1. Sr2HfSiTeWO12 in P-31c: ML-r2SCAN and HSE06 static εr 12.7
2. ZnNiAlO4 in C2/c: ML-r2SCAN+U (remark: without LO-TO splitting) ω_max(Γ) 722 1/cm
3. CaGa5 in P6/mmm: ML-r²SCAN average linear thermal expansivity at room temperature 23.6 ppm/K
4. MnPd5Si in P4/mmm: ML-r2SCAN+rVV10 predicted VBM–CBM gap 0.00 eV
5. RuGa/c-BN (001) stack: ML-r²SCAN interfacial energy per unit area (γ_int) 4.45 J m⁻²
6. Si22Al13.6Y2.3O51N11.2 glass: ML-r2SCAN with HSE06's shift (remark: a learned potential made the glass; this method failed a lab check) predicted Tauc optical gap 5.62 eV
7. Sr4FeNbO8 in Cmmm: ML-r2SCAN+U shear modulus 68 GPa
8. Hf4NiAl(332) surface in Im-3m: an ML model of the study of adsorption in HSE06 (starting from r2SCAN+rVV10's structures) HSE06 adsorption energy of H -1.23 eV
9. V2B3 on Ga2AsSb(110): ML-r²SCAN interfacial energy per unit area (γ_int) 1.71 J m⁻²
10. LiKTiSe3 in P-31m: ML-r2SCAN+rVV10 bulk modulus 40.5 GPa
11. amorphous SiO2/HfO2 stack with an oxide layer whose cations are 75% thulium and 25% boron: ML-r²SCAN (remark: a learned potential made the glass; this method failed a lab check; the HfO2 is largely crystalline) ΔVT -0.212 V
12. tantalum oxynitride (TaON) in C2/m: ML-r²SCAN conduction-band effective mass 1.19 m₀
13. Sm2RuSi in Amm2: ML-r²SCAN shear modulus 25.6 GPa
14. SnSe2O6 in Pbcn: ML-HSE predicted VBM–CBM gap 4.52 eV
15. ZnPdF6 in R-3, Mg on Zn's site: ML-r2SCAN with HSE06 band edges (remark: further charges may be stable) (+/0) level relative to the valence band maximum 0.48 eV
16. In0.4375Al0.5625As0.75P0.25/In0.3125Ga0.6875As0.625Sb0.375 heterostructure (substrate: InAs(001)): ML-HSE06 + spin-orbit coupling (remark: this method failed a lab check) VBM of the first layer relative to the second layer -0.54 eV
17. Mn4V6Fe4Si21 in P6/mmm: ML-r²SCAN formation enthalpy -0.32 eV/atom
18. amorphous Sb62Ti31Ta7 oxide: ML-r²SCAN (remark: a learned potential made the glass) energy of formation -2.15 eV/atom
19. KRbB2O4 in R-3: ML-r2SCAN+rVV10 (remark: without LO-TO splitting) ω_max(Γ) 1459 1/cm
20. Cu(111) on SrVO3(110) (cubic perovskite structure): ML-r2SCAN+rVV10 (remark: this method failed a lab check) ideal work of separation (W_sep) 1.00 J m⁻²
21. amorphous V62W22Si16 oxide: ML-r2SCAN with HSE06's shift (remark: a learned potential made the glass; this method failed a lab check) predicted Tauc optical gap 4.01 eV
22. P-6m2 TaN (10-11)/Pn-3m SiC2N4 (111): ML-r2SCAN+rVV10 (remark: this method failed a lab check) separation work 2.71 J m⁻²
23. Sr39.1B4.2Hf3.8O52.9 glass: ML-r²SCAN (remark: a learned potential made the glass) εs 13.5
24. Sn3Sb3As3Pb3S17 in P-3m1: ML-r²SCAN r2SCAN-BTE orientationally averaged lattice thermal conductivity at room temperature in the isotopically pure limit 0.73 W m⁻¹ K⁻¹